Learned estimates of DFT results

Formula	Space group	System	Functional	Remark	Result
Mg₂HgCdS₄	I-42m	Fe-for-Mg substitution	ML-r2SCAN with HSE06 band edges	further charges may be stable	(0/+1) donor level above the valence band 1.29 eV
GdAlO₃ (001)/LuNbO₄ (010) heterojunction	-	-	ML-r2SCAN+rVV10 with HSE06 band edges	4f levels left out	VBO (film − the substrate) 0.67 eV
Li3AsO4	I-43m	(100) surface	ML-r2SCAN+rVV10	-	surface energy γ 0.79 J m⁻²
C₈H₇NO₃S	P2₁/m	-	ML-r²SCAN	-	optical dielectric constant calculated with r2SCAN 2.91
BaSr₃Ge₃CO₁₂	C222₁	interstitial Ba, in the growth limit that most favours this defect	ML-r2SCAN with HSE06 band edges	further charges may be stable	formation energy with the Fermi level at midgap 3.53 eV
Sr₃Ta₄O₁₂F₂	R-3m	-	ML-HSE06	-	electronic contribution to the dielectric constant 3.87
La₂TiWO₇Cl₂	P4₂/m	-	ML-r²SCAN	without LO-TO splitting	highest optical phonon frequency at Γ 913 1/cm
film of YPd₃ (111) on LiO (11-20)	-	-	ML-r2SCAN+rVV10	this method failed a lab check	work of separation per unit area 3.82 J m⁻²